Estimated by a model fitted to DFT

When Fm-3m PrH2(110) on P4/mbm Hf3Ge2(100) is calculated with surrogate r2SCAN+rVV10, the work of separation is 1.83 J m⁻². When P6/mmm ThNi2(10-10) on Fm-3m PtSn2(111) is calculated with surrogate r2SCAN+rVV10, the work of separation is 2.82 J m⁻².